ML estimates for real and hypothetical materials (not calculations):

With ML-HSE06, we obtain for GaCSeS3 (P1, No. 1) a high-frequency relative permittivity of 5.19.